VSiTe [P4/nmm], (001) facet | ML-r2SCAN+rVV10 | surface energy: 0.19 J/m²
1L-ZrNCl in contact with Ir(111) | ML-r2SCAN+rVV10 with HSE06 band edges (remark: this method failed a lab check) | electron barrier: 0.53 eV
C3H3F3N4 [P2_1/c] | ML-r2SCAN+rVV10 | estimated band gap: 4.58 eV
Zn2Cs2SbAs3 [C2], 300 K | ML-r2SCAN+rVV10 | isotopically pure lattice thermal conductivity: 0.83 W/(m K)
Ba2Sr3Ta20V40 [I4/mmm], (112) facet | ML-r²SCAN | surface energy: 1.63 J/m²
Cu2ZrO4 [C2/m] | ML-r²SCAN | shear modulus: 43.7 GPa
RbLiHgTe2 [I-4m2], (112) facet, from the bulk band edges | ML-r²SCAN | ionization energy: 4.76 eV
CuSnTeS6 [C2/c] | ML-r²SCAN | electron effective mass: 3.2 electron masses
Ag8Al7MoF32 [P-1] | ML-r²SCAN | hole mass: 27.1 m_e
In2HfGeTe6 [R3] | ML-r2SCAN+rVV10 | hole mass: 0.59 m_e
RbAgBiCl6 [C2] | ML-r2SCAN+rVV10 | bulk modulus: 16.0 GPa
Sn5W8O22 [P6_3/m], (11-20) facet, from the bulk band edges | ML-r²SCAN | ionization energy: 5.56 eV
Cu3InSe4 [I-42m] | ML-HSE | estimated band gap: 0.00 eV
ZrVRe [Cmcm] | ML-r²SCAN | formation energy: -0.34 eV per atom
Re3Si [I4/mcm], (101) facet | an ML model of the study of adsorption in HSE06 (starting from r2SCAN's structures) | adsorption energy of H by HSE06: -0.86 eV
ZnNiSnO4 [Imma], (011) facet, from the bulk band edges | ML-HSE | ionization energy: 5.47 eV
MgCdGe2Te4 [I-4] | ML-r²SCAN | electronic permittivity: 11.2
a-(Al2O3)0.471(SiO2)0.426(HfO2)0.103 | ML-r²SCAN (remark: a learned potential made the glass) | static dielectric constant: 7.6
Ir(001) on a rhenium diboride-type ReB2(11−20) substrate | ML-r2SCAN+rVV10 (remark: this method failed a lab check) | work of separation: 5.91 J/m²
K3U3SnB3S14 [P2_1/m] | ML-r²SCAN | formation energy: -1.25 eV per atom
Y3Si2S8Br [C2/c], Br vacancy migration, ion charge: -1, path: the easiest | ML-r2SCAN on a learned potential's paths | migration barrier: 1.63 eV
BeB4O6(OH)2 [P21] | ML-HSE (remark: without LO-TO splitting) | highest zone-center phonon: 3308 cm⁻¹
HgBe2Se3 [Cc], Se_Be | ML-HSE (remark: further charges may be stable) | transition level above valence band (+1/0): 0.72 eV
AgCuCdSiSe4 [I-4], H_i, under the most favorable growth conditions for the defect | ML-r2SCAN with HSE06 band edges (remark: further charges may be stable) | formation energy with Fermi level in mid gap: 1.58 eV